ML estimates

Calculations on the Si_Na + Na_Si antisite pair in Na3SiTe3 (No. 14) (charge: 0) with ML-DFT-r2SCAN yield a total energy change on exchanging the positions of two nearby atoms of 2.34 eV.
With ML-r2SCAN+rVV10, we obtain for the P_Be + Be_P antisite pair in BeLiPS4 (No. 82) (charge: 0) a total energy change on exchanging the positions of two nearby atoms of 2.36 eV.